Values estimated by a neural network for possibly hypothetical materials (not calculations)

ML-r2SCAN with HSE06 band edges run on Ti2Ga/6H-SiC(0001) interface (remark: this method failed a lab check) finished: Schottky barrier height for electrons = 0.7 eV
ML-r2SCAN+rVV10 with HSE06 band edges run on Pm-3n Cr3Si(111) on P41212 MgAs4(100) (remark: this method failed a lab check) finished: Schottky barrier height for electrons = 0.9 eV
ML-r2SCAN+D3 run on amorphous Si10Ge5S68Se17 (remark: a learned potential made the glass) finished: energy of formation = -0.2 eV/atom
ML-r2SCAN+rVV10 run on amorphous (Bi2O3)0.357(Nb2O5)0.259(Y2O3)0.17(HfO2)0.214 (remark: a learned potential made the glass) finished: E-modulus = 74 GPa
ML-r2SCAN+D4 run on AlCd3In2Te3Se3 [#160] finished: G = 12 GPa
ML-r2SCAN+rVV10 run on amorphous (ZnO)0.69(SiO2)0.31 (remark: a learned potential made the glass) finished: E-modulus = 82 GPa
ML-r2SCAN+rVV10 with HSE06 band edges run on face-centered cubic Ag(100)/α-GaGeTe(0001) interface (remark: this method failed a lab check) finished: Schottky barrier height for electrons = 0.2 eV
ML-r²SCAN run on Ca2SiO4 [#4] finished: electron effective mass = 0.5 m0